Estimates, from a fitted model

"Rb₀.₁₈K₂.₈₂NaSn₃Se₈","ML-estimated band gap","2.13 electron volts"
"Y5Ge2.41Sb0.59","ML-estimated atomic volume Ω","25 Å³"
"HoEuO₃","ML-estimated relative permittivity","20.3"
"EuV₂ScO₈","ML-estimated band gap","3.15 electron volts"
"TiCo₀.₇₁Ni₀.₂₉O₃","ML-estimated band gap","2.26 electron volts"
"KNbGeO₅","ML-estimated band gap","3.01 electron volts"
"Ga₂Hg₃H₈","ML-estimated formation enthalpy","0.20 eV/at."
"GaAs₀.₉₅V₀.₀₅O₄","ML-estimated elastic constant C33","100 GPa"
"SRh2 [P63/mmc]","ML-estimated bulk modulus B","182 GPa"
"Hf₀.₂₈Y₀.₇₂O₁.₉₀₉","ML-estimated elastic constant C11","280 GPa"
"SrCaAl4O8","ML-estimated bulk modulus B","119 GPa"
"KRb₂ScI₆","ML-estimated band gap","2.84 electron volts"